Within ML-r2SCAN+rVV10 with HSE06 band edges, a film of Pnnm CaCl2(110) on Cmcm CaPtO3(110) is found to have a barrier height for holes going from the film to the substrate of -1.52 eV.
P31c Si3N4(10-10) on Pm-3m TlBr(110) was studied in ML-r2SCAN+rVV10 with HSE06 band edges, where its barrier height for holes going from the film to the substrate equals -0.48 eV.